Output of a DFT surrogate (not simulated directly):

[ML-r2SCAN+rVV10] orthorhombic magnesium manganese indium sulfide (MgMnInS4) (No. 74), neutral Mn vacancy (VMn), Mn-rich conditions: formation enthalpy = 4.17 eV